Neural-network predictions for possibly hypothetical materials (not calculations)

* BiRuIrTeSeS [P21], Se_{Ir} defect: an ML model of the study of a defect (r2SCAN+rVV10, against HSE06's band edges) (remark: further charges may be stable) defect formation energy E_f (E_F at midgap, most favorable chemical potentials) 1.67 eV
* amorphous Si0.94Ca0.06O1.459N0.32: ML-r2SCAN with HSE06's shift (remark: a learned potential made the glass; this method failed a lab check) predicted Tauc bandgap E_g 5.88 eV